Estimated by a model fitted to DFT

estimated DFT-HSE06 predicts that the Y(Hf)-K(i) complex in monoclinic HfO2 (space group P2_1/c) has a complex binding energy (Fermi level at the host's own trapped hole's level, > 0 is attractive) of 0.04 eV.